Approximate values: calculated results with some random noise added.

Here the migration barrier (within the (0 0 1) plane) for boron diffusing interstitially in hexagonal La2O3 (+3 charge state) (remark: The lowest form's or the saddle's largest moves, in the smaller cell and then in HSE06, add up to over 0.8 Å, so HSE06's value is less sure) is given by approximate r2SCAN as 1.48 eV.
Property: binding energy (positive if they attract) (between neutral defects); system: the Zr_In-Zn_In associate in c-In2O3; approximate HSE06 value: 2.25 eV.
Approximate r2SCAN transition level above valence band (+1/0) for the Sn_Si-Ga_Si associate in α-quartz O2Si (P3_221) (remark: the host may rearrange around Ga_Si–Sn_Si(+1)): about 0.59 eV.
The predicted hole barrier for ErAu on β-Ga2O3(-201) (remark: this method failed its lab check; 4f levels left out), using approximate r2SCAN with HSE06 band edges, is 4.39 eV.
Using approximate r2SCAN+rVV10 with HSE06 band edges, we find that the electron barrier from the lower sheet into the upper for a MoTeS/WTeSe van der Waals heterostructure is about -1.1 eV.
For the interface of AlAs1−xSbx (x = 0.625) with In0.125Al0.875As0.9375Sb0.0625 on a (001) InP substrate, approximate HSE06 with spin–orbit coupling gives the electron barrier from the first layer into the second as 0.14 eV.
For In0.25Ga0.75N on (0001) GaN with P substitution for N at the interface (0.71×10¹⁴ per cm²), the approximate r2SCAN segregation energy (from the interior of GaN) is about -0.45 eV.
For a system consisting of gold diffusing interstitially in tetragonal OSn (+1 charge state), the approximate r2SCAN upper bound on the migration barrier (in all three dimensions) is about 3.07 eV.
Question: For a substitutional B impurity (Al or In site) at the In0.5Al0.5As/InP(001) interface (1.43×10¹⁴ per cm²), what is the energy relative to the main interface site (in place of Al, in the second atomic layer of In0.5Al0.5As) in approximate r2SCAN? Answer: about 0.15 eV.
In the case of O on As's site next to Si on Ga's site in zinc-blende GaAs (F-43m), the transition level below conduction band (+2/0) from approximate HSE06 is about 1.0 eV.
Next is C on O's site next to Hf on Al's site in α-Al2O3 (R-3c), where approximate HSE06 puts the binding energy (positive if they attract) (C_O(0) + Hf_Al(+1) → C_O–Hf_Al(+1)) at about 0.3 eV.
For reference, the approximate r2SCAN (VASP, relaxed) shift of the electron barrier for sample 3 of the a-Ti0.33(Si,Ge)0.67/Si0.5Ge0.5 contact stack with Ga in place of Si in the amorphous layer (site 2, coordination shell of 2 Ti, 3 Ge and 1 Si) is 0.0 eV.
For titanium in platinum at 500 K, the free energy of segregation to grain boundaries expected from approximate r2SCAN is about -0.14 eV.
Here the migration barrier (within the (0 0 1) plane) for tantalum-vacancy-assisted migration of tantalum-site silicon in WC-type NTa is given by approximate r2SCAN as about 3.73 eV.
The predicted unrelaxed work of separation for a largely disordered Be3Sc gate on ZrO2, interfacial oxygen 7 nm⁻² (remark: a learned potential made the glass), using approximate r2SCAN, is about 4.03 J/m².
Evaluating the conduction offset (film less substrate) for a cubic Ca3SnO(100)/aragonite-type NdBO3(101) heterostructure (remark: 4f levels left out) with approximate r2SCAN+rVV10 with HSE06 band edges gives about -0.48 eV.
